Surrogate-model predictions

[surrogate HSE06] rutile SnO2 (P42/mnm), substitutional calcium on the tin sublattice next to silicon in place of one tin atom: equilibrium binding energy at mid-gap = 0.63 eV
[ML-predicted HSE06] LiTaO3 (R3c), As interstitial with charge +5, rhombohedral: migration energy = 2.93 eV
[ML-estimated HSE06] ceria (CeO2), Ba on Ce's site next to interstitial Co: binding energy of the -2 complex = 0.49 eV
[ML-HSE06] GaN, complex of gallium-site indium and a vanadium interstitial: E_bind (Fermi energy at mid-gap, energy released on pairing) = 0.1 eV
[ML-predicted HSE06] bixbyite In2O3, 1NN complex of Y occupying one In site with the N_O substitutional defect: binding energy (positive if they attract) (Fermi level at the host's own trapped hole's level) = -0.27 eV
[estimated HSE06] silicon, first-neighbour pair formed by a single Li interstitial and a single Pd atom replacing Si: equilibrium binding energy at the conduction band's bottom = 0.9 eV
[ML-predicted r2SCAN] θ-Al2O3, diffusing Bi interstitials, q = +5: migration energy = 2.63 eV
[ML-predicted HSE06] zinc-blende GaAs (F-43m), Ag on Ga's site next to La on Ga's site: energy lowering upon pairing, Ag_Ga(0) + La_Ga(0) → Ag_Ga–La_Ga(0) = 0.17 eV
[ML-predicted r2SCAN] C, S(i) carrying total charge +2, diamond-cubic: kinetic barrier to long-range diffusion = 2.49 eV
[surrogate HSE06] orthorhombic Si2N2O, one La atom in place of a host Si atom directly beside Cl on the N sublattice (remark: shallow levels aren't counted): location of ε(+2/+1) above the valence band edge = 0.34 eV
[ML-estimated HSE06] ZnTe (F-43m), nearest-neighbor pair of a F interstitial and a Sc_Zn substitution: charge-neutral pair binding energy = 2.56 eV
[ML-predicted HSE06] Cu2O (Pn-3m), extra, interstitial F atom beside F in place of one O atom: pair binding energy (F_O(+1) + F_i(-1) → F_O–F_i(0)) = 1.6 eV